compound, space group, functional, result
orthorhombic Sr3PbSe4, Pmm2, ML-r2SCAN+rVV10, average volume per atom 30.5 Å^3/atom
orthorhombic Y4Pt3P, Pmm2, ML-DFT (r2SCAN), mass density 9.2 g/cc
"InGaAs (In content 43.75%)/InAsSb (Sb content 6.25%) heterojunction, (001) orientation, at the in-plane lattice constant of GaAs", -, ML-HSE06+SOC, estimated E_g(second layer) 0.250 eV
tetragonal Sc2AlIn8, P4/mmm, ML-DFT (r2SCAN), C12 43 GPa